Task: estimate the ML-r²SCAN+rVV10 result for V (110) on orthorhombic perovskite-type YAlO₃ (100) (remark: this method failed a lab check).
Answer: interface separation energy 2.29 J m-2

Task: estimate the ML-HSE06 + spin-orbit coupling result for Al0.8125Ga0.1875As0.9375P0.0625/In0.8125Al0.0625Ga0.125P on InP(001) (remark: this method failed a lab check).
Answer: valence-band offset (Al₀.₈₁₂₅Ga₀.₁₈₇₅As₀.₉₃₇₅P₀.₀₆₂₅ minus In₀.₈₁₂₅Al₀.₀₆₂₅Ga₀.₁₂₅P) 0.15 eV

Q: What does ML-DFT (r2SCAN) give for Sc₃TiO₆ (P2₁/m)?
A: The CBM effective mass is 2.44 m₀.

Task: estimate the ML-DFT (r2SCAN) result for Au₉Pd₄ (I4/m).
Answer: Drude plasma frequency 6.13 eV

Q: What does ML-r²SCAN+rVV10 give for Cs₃Li₂Be₂Pb₂Br₁₃ (R3̄m)?
A: The formation enthalpy is -1.50 eV per atom.

Task: estimate the ML-DFT (r2SCAN) result for Ba3Ca3Ta3In2Pb3O19 (F-43m).
Answer: Drude plasma frequency 1.38 eV

Q: What does ML-HSE06 + spin-orbit coupling give for the AlP–InₓGa₁₋ₓAs (x = 0.75) heterointerface grown on GaAs(001) (remark: this method failed a lab check)?
A: The valence-band offset (AlP minus In₀.₇₅Ga₀.₂₅As) is -1.15 eV.

Q: What does ML-DFT (r2SCAN) give for ZnRe on amorphous HfO2 with 2 O/nm² between them (remark: a learned potential made the glass; this method failed a lab check)?
A: The effective work function (EWF) is 4.25 eV.

Task: estimate the ML-DFT (r2SCAN) result for Ag₂ReMg (P4/mmm).
Answer: incompressibility 119 GPa

Task: estimate the ML-r²SCAN+rVV10 result for a SrS₂ (112) (I4/mcm)/Ca₃WO₆ (101̄) (P2₁/c) stack (remark: this method failed a lab check).
Answer: work of separation per unit area 1.33 J m-2

Q: What does ML-r²SCAN+rVV10, quasi-harmonic to first order give for LiHfSe₂ (P6₃/mmc)?
A: The mean linear thermal expansion coefficient at 300 K from r2SCAN is 19.1 10⁻⁶/K.

Task: estimate the ML-DFT (r2SCAN) result for Mn₃ZnC (Pm3̄m).
Answer: Drude plasma frequency 2.78 eV

Q: What does ML-r²SCAN+rVV10 give for InAl₂Sb₃ (P6₃mc)?
A: The formation enthalpy is -0.20 eV per atom.

Q: What does ML-r²SCAN+rVV10 give for ScVPdPtSe₈ (I4)?
A: The shear elastic modulus is 19.2 GPa.

Q: What does ML-DFT (r2SCAN) give for a Ti₄P₃/Cd₂SeTe (001) stack?
A: The specific interface energy γi is 0.48 J m-2.

Q: What does an ML model of the study of adsorption in HSE06 (starting from r²SCAN's structures) give for a (112̄8) slab of Si₂PdAg (P6₃/mmc)?
A: The CO adsorption energy (HSE06) is -0.46 eV.

Task: estimate the ML-r²SCAN+rVV10 result for Fm-3m PtIn2(110) on P4/nmm BaHI(001) (remark: this method failed a lab check).
Answer: work of separation per unit area 0.31 J m-2

Q: What does ML-DFT (r2SCAN) give for Cr₂Pt₈P (P4/mmm)?
A: The formation enthalpy is -0.38 eV per atom.

Task: estimate the ML-DFT (r2SCAN) result for Hf2NiSb (P21/m).
Answer: estimated band gap Eg 0.00 eV

Task: estimate the ML-DFT (r2SCAN) result for LiLaV4O12 (C2/c).
Answer: optical permittivity ε_opt 3.74

Q: What does ML-r²SCAN+rVV10 give for a neutral S vacancy in Rb2Cd2Po2S (C2/m) (S-rich)?
A: The E_f is 2.91 eV.

Q: What does ML-DFT (r2SCAN) give for a (101̄2) slab of Y₃Mg₂Cu₃ (P6₃/mcm)?
A: The workfunction is 3.33 eV.

Q: What does ML-hybrid DFT (HSE06) give for SrSc2SiO6 (Pnma)?
A: The optical permittivity ε_opt is 3.36.

Task: estimate the ML-DFT (r2SCAN) result for a (101) slab of IrBe₂ (I4/mmm).
Answer: workfunction 4.41 eV

Task: estimate the ML-r²SCAN+rVV10 result for amorphous Si75Y15B10 oxide (remark: a learned potential made the glass).
Answer: density (d) 2.66 g/cm³

Q: What does ML-r²SCAN+rVV10 with HSE06 band edges give for Al₄CO₄ (110) (Cmc2₁) with an YbSi₂ (101̄1) (P6/mmm) overlayer (remark: this method failed a lab check)?
A: The Ec − EF at the interface is 2.18 eV.

Q: What does ML-DFT (r2SCAN) give for Mg2Pd3Ag2 (R-3m)?
A: The incompressibility is 106 GPa.

Task: estimate the ML-DFT (r2SCAN) result for Rb2AgPd4F15 (Fm-3m).
Answer: estimated band gap Eg 0.00 eV

Task: estimate the ML-DFT (r2SCAN) result for a (102) slab of lithium pertechnetate (P1̄) (from the bulk band edges).
Answer: valence band maximum below the vacuum level 8.39 eV

Task: estimate the ML-DFT (r2SCAN) result for Ni₃Sn₄Pt (P4/mmm).
Answer: estimated band gap Eg 0.00 eV

Q: What does ML-r²SCAN+rVV10 with HSE06 band edges give for P4/mmm MnIr(112) on Pc Ag2ZnSiS4(010) (remark: this method failed a lab check)?
A: The Ec − EF at the interface is 1.55 eV.

Task: estimate the ML-r²SCAN and PBEsol+U result for SrSnB2S6 (R-3).
Answer: optical permittivity ε_opt 6.48